Within ML-HSE06 + spin-orbit coupling, InAs/InP0.875Sb0.125 on InP(001) (remark: this method failed a lab check) is found to have a valence-band edge of InAs above that of InP₀.₈₇₅Sb₀.₁₂₅ of 0.23 eV.
an InₓGa₁₋ₓAs (x = 0.75)/Al₀.₄₃₇₅Ga₀.₅₆₂₅As₀.₀₆₂₅Sb₀.₉₃₇₅ heterostructure grown on In₀.₈₇₅Al₀.₁₂₅As(001) was studied in ML-HSE06 + spin-orbit coupling (remark: this method failed a lab check), where its valence-band edge of In₀.₇₅Ga₀.₂₅As above that of Al₀.₄₃₇₅Ga₀.₅₆₂₅As₀.₀₆₂₅Sb₀.₉₃₇₅ equals -0.42 eV.
Within ML-HSE06 + spin-orbit coupling, Ge/Zn0.6875Cd0.3125S on GaAs(110) (remark: this method failed a lab check) is found to have a valence-band edge of Ge above that of Zn₀.₆₈₇₅Cd₀.₃₁₂₅S of 2.04 eV.
Within ML-HSE06 + spin-orbit coupling, an AlₓGa₁₋ₓN (x = 0.125)/In₀.₂₅Al₀.₃₁₂₅Ga₀.₄₃₇₅N heterostructure grown on GaN(0001) (remark: this method failed a lab check) is found to have a valence-band edge of Al₀.₁₂₅Ga₀.₈₇₅N above that of In₀.₂₅Al₀.₃₁₂₅Ga₀.₄₃₇₅N of -0.15 eV.
a Hg₀.₂₅Cd₀.₇₅S₀.₈₁₂₅Se₀.₁₈₇₅/MgSe₁₋ₓTeₓ (x = 0.0625) heterostructure grown on GaSb(110) was studied in ML-HSE06 + spin-orbit coupling (remark: this method failed a lab check), where its valence-band edge of Hg₀.₂₅Cd₀.₇₅S₀.₈₁₂₅Se₀.₁₈₇₅ above that of MgSe₀.₉₃₇₅Te₀.₀₆₂₅ equals 0.33 eV.
an InₓGa₁₋ₓAs (x = 0.25)/In₀.₂₅Al₀.₇₅As₀.₇₅Sb₀.₂₅ heterostructure grown on GaAs(001) was studied in ML-HSE06 + spin-orbit coupling (remark: this method failed a lab check), where its valence-band edge of In₀.₂₅Ga₀.₇₅As above that of In₀.₂₅Al₀.₇₅As₀.₇₅Sb₀.₂₅ equals -0.05 eV.
Within ML-HSE06 + spin-orbit coupling, In0.4375Al0.5625As0.25P0.75/In0.0625Al0.4375Ga0.5As0.1875P0.8125 on In0.5Ga0.5P(001) (remark: this method failed a lab check) is found to have a valence-band edge of In₀.₄₃₇₅Al₀.₅₆₂₅As₀.₂₅P₀.₇₅ above that of In₀.₀₆₂₅Al₀.₄₃₇₅Ga₀.₅As₀.₁₈₇₅P₀.₈₁₂₅ of -0.14 eV.
Within ML-HSE06 + spin-orbit coupling, an AlAs/InₓGa₁₋ₓAs (x = 0.5625) heterostructure grown on Ge(110) (remark: this method failed a lab check) is found to have a valence-band edge of AlAs above that of In₀.₅₆₂₅Ga₀.₄₃₇₅As of -0.82 eV.
an InₓAl₁₋ₓN (x = 0.25)/InₓAl₁₋ₓN (x = 0.1875) heterostructure grown on Al₀.₅Ga₀.₅N(0001) was studied in ML-HSE06 + spin-orbit coupling (remark: this method failed a lab check), where its valence-band edge of In₀.₂₅Al₀.₇₅N above that of In₀.₁₈₇₅Al₀.₈₁₂₅N equals 0.13 eV.
Within ML-HSE06 + spin-orbit coupling, an AlₓGa₁₋ₓP (x = 0.0625)/AlₓGa₁₋ₓAs (x = 0.75) heterostructure grown on GaAs(001) (remark: this method failed a lab check) is found to have a valence-band edge of Al₀.₀₆₂₅Ga₀.₉₃₇₅P above that of Al₀.₇₅Ga₀.₂₅As of 0.11 eV.
an InₓGa₁₋ₓAs (x = 0.0625)/AlAs₁₋ₓSbₓ (x = 0.1875) heterostructure grown on GaP₀.₆₂₅Sb₀.₃₇₅(001) was studied in ML-HSE06 + spin-orbit coupling (remark: this method failed a lab check), where its valence-band edge of In₀.₀₆₂₅Ga₀.₉₃₇₅As above that of AlAs₀.₈₁₂₅Sb₀.₁₈₇₅ equals 0.24 eV.
Within ML-HSE06 + spin-orbit coupling, InP/In0.25Al0.375Ga0.375Sb on Ge(110) (remark: this method failed a lab check) is found to have a valence-band edge of InP above that of In₀.₂₅Al₀.₃₇₅Ga₀.₃₇₅Sb of -1.34 eV.